Surrogate-model predictions

compound; symmetry; case; theory; result
B3 AlAs; -; complex of a nickel atom at an interstitial site and an extra, interstitial oxygen atom; estimated HSE06; binding energy of the complex formed via Ni_i(0) + O_i(0) → Ni_i–O_i(0) 0.33 eV
rhombohedral LaAlO3; R-3c; Ni substituting for La and Y on the La sublattice side by side; surrogate HSE06; binding energy (positive if they attract) (Ni_La(0) + Y_La(0) → Ni_La–Y_La(0)) 0.02 eV
zircon-type HfSiO4; -; W substituting for Hf in the first coordination shell of substitutional W on the Si site; ML-HSE06; binding energy of the pair in charge state +3 -0.39 eV
beta-Ga2O3; -; As_Ga substitutional defect adjacent to the F interstitial; ML-predicted HSE06; binding energy (positive if they attract) (Fermi level at mid-gap) 0.98 eV